A fitted model's guesses for possibly hypothetical materials (not simulated directly):

When Ni2Ag4InBi3 in P-4m2 is calculated with ML-r²SCAN+rVV10, the estimated E_gap with SO coupling is 0.00 eV.
We ran ML-HSE06 on Be5In2Te8 in #119 and found that its estimated E_gap with SO coupling is 1.35 eV.